These calculated values have been blurred a little, so none is exact

Task: estimate the approximate HSE06 result for a single Sc atom replacing Ga with the In_Ga substitutional defect as its nearest neighbour in wurtzite GaN.
Answer: binding energy (positive if they attract) (In_Ga(0) + Sc_Ga(0) → In_Ga–Sc_Ga(0)) -0.03 eV

Q: What does approximate HSE06 give for Zn at a Ga site beside Be on the Ga site in zinc-blende GaSb (F-43m)?
A: The charge-neutral pair binding energy is -0.24 eV.

Task: estimate the approximate HSE06 result for the V_O-H_i pair in rutile TiO2 (P42/mnm) (remark: sensitive to the host's soft mode; the atom fills the vacancy).
Answer: binding energy evaluated at the host's own trapped electron's level 0.41 eV

Task: estimate the approximate HSE06 result for Al replacing a Zn atom paired with an In vacancy in crystalline InGaZnO4, with Ga and Zn ordered in rows (remark: Al_Zn–v_In can rearrange into a lower defect).
Answer: binding energy (positive if they attract) (Fermi level at the conduction band's bottom) 0.71 eV

Task: estimate the approximate HSE06 result for the O vacancy with the O monovacancy as its nearest neighbour in rutile GeO2 (P42/mnm).
Answer: binding energy of the pair in charge state 0 0.88 eV

Q: What does approximate HSE06 give for N on O's site next to N on O's site in wurtzite ZnO?
A: The binding energy for N_O(+1) + N_O(+1) → N_O–N_O(+2) is 4.06 eV.

Q: What does approximate HSE06 give for the O_i defect immediately neighbouring a single W atom replacing In in bixbyite In2O3?
A: The equilibrium binding energy at the conduction band's bottom is 3.13 eV.

Task: estimate the approximate HSE06 result for the first-neighbour pair formed by the Mg_Al substitutional defect and one C atom in place of a host O atom in α-Al2O3 (remark: C_O–Mg_Al(-3) has rearranged away from the named sites).
Answer: Fermi-level-dependent binding energy at the conduction band's bottom -0.5 eV